Within ML-DFT (r2SCAN), rhombohedral Ca2ZrSnO6 [R3, #146] is found to have an electron-polaron binding energy Eb of 164 meV.

Sr3In2O6 [I4/mmm] was studied in ML-DFT (r2SCAN), where its electron-polaron binding energy Eb equals 109 meV.

Within ML-r²SCAN+rVV10 and r²SCAN, SrAg2SiSe3O [P1] is found to have an electron-polaron binding energy Eb of 27 meV.

orthorhombic TiSi2N4 [Pbca, #61] was studied in ML-DFT (r2SCAN), where its electron-polaron binding energy Eb equals 195 meV.

K3Pr2ErO6 [P2/c] was studied in ML-DFT (r2SCAN), where its electron-polaron binding energy Eb equals 181 meV.

trigonal Ba2TiIn4SnO12 [P3, #143] was studied in ML-DFT (r2SCAN), where its electron-polaron binding energy Eb equals 106 meV.

Within ML-DFT (r2SCAN), triclinic NdHfO4 [P-1, #2] is found to have an electron-polaron binding energy Eb of 223 meV.

Within ML-r²SCAN+rVV10 and r²SCAN, tetragonal AgBa4O4Br [P4/n, #85] is found to have an electron-polaron binding energy Eb of 139 meV.